glassy Hf0.69La0.18Si0.11Al0.02O1.9 by ML-r²SCAN with HSE06's shift (remark: a learned potential made the glass; this method failed a lab check) => predicted Tauc gap 5.64 eV
glassy Hf0.38Si0.25Ta0.2Nb0.17O2.19 by ML-r²SCAN with HSE06's shift (remark: a learned potential made the glass; this method failed a lab check) => predicted Tauc gap 4.59 eV
glassy Ta0.4Ti0.34Zr0.26O2.2 by ML-r²SCAN with HSE06's shift (remark: a learned potential made the glass; this method failed a lab check) => predicted Tauc gap 4.33 eV
amorphous Nb58Y42 oxide by ML-r²SCAN with HSE06's shift (remark: a learned potential made the glass; this method failed a lab check) => predicted Tauc gap 4.43 eV
glassy Ge0.4Te0.56Se0.04 by ML-r²SCAN with HSE06's shift (remark: a learned potential made the glass; this method failed a lab check) => predicted Tauc gap 0.41 eV
amorphous Al31In22Sn47 by ML-r²SCAN with HSE06's shift (remark: a learned potential made the glass; this method failed a lab check) => predicted Tauc gap 0.94 eV
glassy Ga0.24Ge0.09Si0.25Se0.42 by ML-r²SCAN with HSE06's shift (remark: a learned potential made the glass; this method failed a lab check) => predicted Tauc gap 1.31 eV
amorphous La59Ti27Ta9Co5 oxide by ML-r²SCAN with HSE06's shift (remark: a learned potential made the glass; this method failed a lab check) => predicted Tauc gap 4.57 eV
glassy Hf0.38Ta0.36Si0.26O2.18 by ML-r²SCAN with HSE06's shift (remark: a learned potential made the glass; this method failed a lab check) => predicted Tauc gap 5.06 eV
glassy Si0.87Sc0.08La0.05O1.94 by ML-r²SCAN with HSE06's shift (remark: a learned potential made the glass; this method failed a lab check) => predicted Tauc gap 6.60 eV
glassy silicon lanthanum boron oxynitride (La/(Si+La+B) = 0.14, B/(Si+La+B) = 0.07, N/(N+O) = 0.2) by ML-r²SCAN with HSE06's shift (remark: a learned potential made the glass; this method failed a lab check) => predicted Tauc gap 5.56 eV
glassy Al0.53Zr0.2Si0.17Sr0.1O1.64 by ML-r²SCAN with HSE06's shift (remark: a learned potential made the glass; this method failed a lab check) => predicted Tauc gap 5.69 eV